Neural-network predictions for known or invented materials (not first-principles results):

## tetragonal Sc2Se5 (space group I4/m), at 300 K
ML-r2SCAN+rVV10 results
v_median of heat-carrying phonons: 2.3 km s⁻¹

## monoclinic VLa3CaO8 (space group C2/m), at 300 K
ML-r2SCAN+U results
v_median of heat-carrying phonons: 2.6 km s⁻¹

## Ba3GeO (space group Pnma), at 300 K
ML-r2SCAN+rVV10 results
v_median of heat-carrying phonons: 1.6 km s⁻¹

## monoclinic Al4Mg9P3O17 (space group C2/m), at 300 K
ML-r2SCAN+U results
v_median of heat-carrying phonons: 4.7 km s⁻¹

## rhombohedral AgTlNa2F6 (space group R3), at 300 K
ML-DFT-r2SCAN results
v_median of heat-carrying phonons: 1.6 km s⁻¹

## CsAlS2 (space group C2/c), at 300 K
ML-r2SCAN+rVV10 results
v_median of heat-carrying phonons: 2.8 km s⁻¹

## monoclinic TmGd12KGeO19 (space group P21/c), at 300 K
ML-DFT-r2SCAN results
v_median of heat-carrying phonons: 2.2 km s⁻¹

## monoclinic K6Si2O7 (space group P21/c), at 300 K
ML-DFT-r2SCAN results
v_median of heat-carrying phonons: 2.5 km s⁻¹